Estimates for ideal, clean interfaces

{"formula": "P4/mbm YB4(001) on Fm-3m NbC(100)", "xc": "surrogate r²SCAN+rVV10", "work of separation [J/m²]": 2.34}
{"formula": "ZrRh3 (100) on a ZrTe3 (001) substrate", "xc": "surrogate r²SCAN+rVV10", "work of separation [J/m²]": 2.27}
{"formula": "Y2BiO2 (103) on a Tm (0001) substrate", "xc": "surrogate r²SCAN+rVV10", "work of separation [J/m²]": 2.2}
{"formula": "MoN (10-10) on a KMnF3 (100) substrate", "xc": "surrogate r²SCAN+rVV10", "remark": "this method failed a lab check: work of separation", "work of separation [J/m²]": 1.79}
{"formula": "Nb3Al2C (100) on a CaMoO4 (112) substrate", "xc": "surrogate r²SCAN+rVV10", "remark": "this method failed a lab check: work of separation", "work of separation [J/m²]": 1.76}
{"formula": "RbErS2 (10-14) on a RbTmO2 (10-14) substrate", "xc": "surrogate r²SCAN+rVV10", "work of separation [J/m²]": 0.7}
{"formula": "K2Pt (111) on a ScAuSn (110) substrate", "xc": "surrogate r²SCAN+rVV10", "work of separation [J/m²]": 1.32}
{"formula": "Pd (100) on a Lu2Ti2O7 (100) substrate", "xc": "surrogate r²SCAN+rVV10", "remark": "this method failed a lab check: work of separation", "work of separation [J/m²]": 1.08}